Surrogate-model predictions

compound; symmetry; system; functional; remark; result
monoclinic InGaZnO4; P2/m; complex formed by a P atom occupying an In lattice site and a W atom occupying an In lattice site, an ordered alloy; ML-predicted HSE06; -; binding energy (positive if bound) for (P_In-W_In) (q = +4) formed from P_In (q = +2) + W_In (q = +2) -0.56 eV
monoclinic HfO2; -; complex formed by a B atom occupying a Hf lattice site and a La atom occupying a Hf lattice site; ML-estimated HSE06; -; binding energy (positive if bound) for neutral defects 1.98 eV
wurtzite GaN; P63mc; Mn on Ga's site next to P on N's site; estimated HSE06; -; binding energy (positive if bound) for (Mn_Ga-P_N) (q = 0) formed from Mn_Ga (q = 0) + P_N (q = 0) 0.64 eV
4H-SiC; P63mc; complex formed by a B atom occupying a Si lattice site and a Te atom occupying a C lattice site; ML-HSE06; shallow levels aren't counted; (+1/-1) transition level above the valence band 2.87 eV
diamond cubic Si; Fd-3m; interstitial H next to interstitial K; estimated HSE06; shallow levels aren't counted; (+2/0) transition level below the conduction band 0.95 eV
alpha-quartz SiO2; P3221; complex formed by a B atom occupying a Si lattice site and a Zn atom occupying a Si lattice site; ML-predicted HSE06; -; binding energy (positive if bound) for (B_Si-Zn_Si) (q = -2) formed from B_Si (q = -1) + Zn_Si (q = -1) 0.17 eV
zinc-blende GaAs; F-43m; complex formed by a Fe atom occupying a Ga lattice site and a Mn atom occupying a Ga lattice site; surrogate HSE06; shallow levels aren't counted; (0/-1) acceptor level above the valence band 0.3 eV
hexagonal La2O3; -; complex formed by a Mg atom occupying a La lattice site and a Si atom occupying an O lattice site; ML-estimated HSE06; -; binding energy (positive if bound) for (Mg_La-Si_O) (q = -1) formed from Mg_La (q = -1) + Si_O (q = 0) 0.99 eV
wurtzite ZnO; P63mc; Al on Zn's site next to interstitial C; ML-HSE06; shallow levels aren't counted; (+3/+2) triple donor level above the valence band 0.52 eV
zinc-blende InP; -; complex formed by a Ga atom occupying a P lattice site and a Li atom occupying an In lattice site; surrogate HSE06; -; binding energy (positive if bound) for Fermi level at the conduction band minimum -0.32 eV
zinc-blende ZnS; -; complex formed by a Zr atom occupying a Zn lattice site and a Na interstitial defect; ML-HSE06; -; binding energy (positive if bound) for (Zr_Zn-Na_i) (q = +3) formed from Zr_Zn (q = +2) + Na_i (q = +1) -0.82 eV
α-quartz GeO2; P3121; interstitial Cu next to interstitial vanadium (V, which isn't a vacancy); ML-predicted HSE06; -; binding energy (positive if bound) for neutral defects 2.47 eV
h-BN; -; complex formed by a Be atom occupying a B lattice site and a Ca atom occupying a B lattice site; surrogate HSE06; -; binding energy (positive if bound) for (Be_B-Ca_B) (q = +1) formed from Be_B (q = 0) + Ca_B (q = +1) 1.7 eV
zinc-blende SiGe; F-43m; Y on Ge's site next to interstitial Li, an ordered alloy; estimated HSE06; -; binding energy (positive if bound) for (Y_Ge-Li_i) (q = 0) formed from Y_Ge (q = -1) + Li_i (q = +1) 0.63 eV
monoclinic ordered Hf0.5Zr0.5O2; Pc; complex formed by a Mg atom occupying a Hf lattice site and a Cu interstitial defect, an ordered alloy; estimated HSE06; -; binding energy (positive if bound) for Fermi level at the conduction band minimum 0.19 eV
theta-Al2O3; -; complex formed by a P atom occupying an O lattice site and an O monovacancy; estimated HSE06; -; binding energy (positive if bound) for (P_O-V_O) (q = +3) formed from P_O (q = +1) + V_O (q = +2) -0.27 eV